Machine-learning estimates, not calculations

compound & space group & case & method & remark & transition level ε(+4/+3) measured down from the CBM [eV] \\
\hline
ZnGaInO$_4$ & P2/m & W$_\text{Ga}$-Fe$_\text{Zn}$, atomically ordered alloy & surrogate hybrid DFT (HSE06) & shallow levels aren't counted & 1.75 \\